Please note that all values here are machine-learned estimates of the indicated method's results, not actual calculations or measurements. Some random noise has been added.

Evaluating the separation energy per unit area (after relaxation, impurity kept on the side that minimizes the energy) for TiN (001) in contact with B-ended aluminium diboride-type MgB2 (0001) across an interface containing an amount of O equivalent to 0.41 ML (remark: this method has passed no lab check, and failed one on pairs that react) with surrogate r²SCAN+rVV10 gives 1.49 J m⁻².
Our surrogate DFT-r2SCAN estimate of the relaxed separation work (lower of the values for leaving the impurity on the film or on the substrate) for Os (0001)/fluorite-type PbF2 (110) with O at a coverage of 3/4 ML between film and substrate (remark: not checked against measurements) is 0.12 J m⁻².
We report the surrogate DFT-r2SCAN relaxed film-substrate work of separation for the In (101)/Hf-ended aluminium diboride-type HfB2 (0001) interface after the addition of 1/2 ML of Cl (remark: not checked against measurements) as about 0.59 J m⁻².
Entry for a film of Sn (100) on rock salt-type HfC (001) with S at an areal density of 4.7 nm^-2 at the interface (remark: not checked against measurements): surrogate DFT-r2SCAN interfacial work of separation = about 0.3 J m⁻².
In this work, the relaxed separation work for W (110) on ZrO2 (110) (polar orthorhombic hafnia type) with O at an areal density of 5.4 nm^-2 trapped beneath the film (remark: not checked against measurements) at the surrogate DFT-r2SCAN level is about 1.31 J m⁻².
The surrogate DFT-r2SCAN value of the interfacial work of separation (both surfaces relaxed, impurity retained by the one that binds it more strongly) for the W (110)/Ta-ended TaN (10-12) (tungsten carbide type) interface after the addition of an amount of N equivalent to 0.92 ML (remark: not checked against measurements) is 3.71 J m⁻².
What does surrogate r²SCAN+rVV10 give for the relaxed work of adhesion of Cu (001) on rock salt-type TiN (001) with 1.2e15 S atoms per square centimetre between them (remark: this method has passed no lab check, and failed one on pairs that react)? 1.4 J m⁻².
For a system consisting of N-ended TaN (11-21) (ε-TaN type) coated with Cr (110), with B at a dose of 8.6e14 cm^-2 at the boundary (remark: not checked against measurements), the surrogate DFT-r2SCAN work of separation (relaxed separated slabs minus the joined interface, per unit area, with the impurity on its preferred side) is 3.33 J m⁻².
We report the surrogate DFT-r2SCAN relaxed adhesion energy (work per area to split the interface, minimized over which surface keeps the impurity) for Pd (111)/In2O3 (11-20) (corundum type) with 5.4 atoms/nm² of Mg between film and substrate (remark: not checked against measurements) as about 1.7 J m⁻².
The surrogate r²SCAN+rVV10 functional places the impurity-modified work of separation for Ta (110) in contact with Al2O3 (11-20) (corundum type) across an interface containing C at a dose of 2.8e14 cm^-2 (remark: this method failed a lab check: a work of adhesion's change between two substrates) at 2.25 J m⁻².
The surrogate r²SCAN+rVV10 functional places the relaxed separation work (lower of the values for leaving the impurity on the film or on the substrate) for bixbyite-type Y2O3 (110) coated with Cr (110), with 6.3 atoms/nm² of Cl at the boundary (remark: this method failed a lab check: a work of adhesion's change between two substrates) at about 0.67 J m⁻².
Modelling Ru (0001) on δ-MoN-type MoN (10-10) with a sheet density of 1.1e15 Mg atoms per cm² between them (remark: this method has passed no lab check, and failed one on pairs that react) with surrogate r²SCAN+rVV10, one finds that the separation energy per unit area (after relaxation, impurity kept on the side that minimizes the energy) is 3.2 J m⁻².
What does surrogate DFT-r2SCAN give for the impurity-modified work of separation of a layer of NiAl (110) on a substrate of HfO2 (111) (baddeleyite type) with 6.2 Mn atoms per square nanometre sandwiched between them (remark: not checked against measurements)? 1.1 J m⁻².
The surrogate DFT-r2SCAN value of the work of separation after relaxation for the Mo (110)/rock salt-type CaO (110) stack with Cl at a coverage of 2/3 ML between the layers (remark: not checked against measurements) is 0.42 J m⁻².
The surrogate DFT-r2SCAN value of the relaxed work of separation (impurity left on the energetically preferred surface) for Cr (110) in contact with TiO2 (100) (rutile type) across an interface containing Si at a dose of 1.1e15 cm^-2 (remark: not checked against measurements) is 1.51 J m⁻².
Within surrogate r²SCAN+rVV10, the relaxed film-substrate work of separation for Sb (0001) deposited over Ti impurities at 1.3e15 cm⁻² on X1 oxyorthosilicate-type La2SiO5 (100) (remark: this method failed a lab check: a work of adhesion's change between two substrates) comes to 0.24 J m⁻².
For reference, the surrogate DFT-r2SCAN work of separation (relaxed separated slabs minus the joined interface, per unit area, with the impurity on its preferred side) for an overlayer of Pb (111) on Hf-ended aluminium diboride-type HfB2 (0001) with Si at a coverage of 3/4 ML at the buried interface (remark: not checked against measurements) is 1.4 J m⁻².
